Li₂Sn(OH)₆·2H₂O (P2₁/c, monoclinic) by ML-r2SCAN meta-GGA -> formation energy -1.37 eV/atom
amorphous Si40Al37Sr17Ti6 oxynitride with 6% N by ML-r2SCAN meta-GGA (remark: a learned potential made the glass) -> estimated gap with tail states 3.16 eV
In₂Sc₃Se (P3̄m1, trigonal) by ML-r2SCAN meta-GGA -> estimated band gap 0.00 eV
film of CaGe on AlSb(110) by ML-r2SCAN with HSE06 band edges (remark: this method failed a lab check) -> electron barrier 0.76 eV
β-(Al₀.₃₇₅Ga₀.₆₂₅)₂O₃/β-(Al₀.₇₅In₀.₂₅)₂O₃ interface, coherently strained to (001)-oriented β-Ga₂O₃ by an ML model of a dielectric-dependent hybrid + SOC (remark: this method failed a lab check) -> hole barrier from the first layer into the second 0.21 eV
Sr2MgPd2 (Fdd2), (111) surface by ML-r2SCAN meta-GGA -> work function 2.54 eV
AlGeO₃(112̄2) (P3̄1m, trigonal), from the bulk band edges by ML-HSE06 hybrid DFT -> ionization energy 7.69 eV
InAlAs (In fraction 0.25)/In₀.₄₃₇₅Al₀.₅₆₂₅As₀.₆₈₇₅Sb₀.₃₁₂₅ interface, coherently strained to (001)-oriented GaSb by ML-HSE06 + SOC (remark: this method failed a lab check) -> hole barrier from the first layer into the second -0.20 eV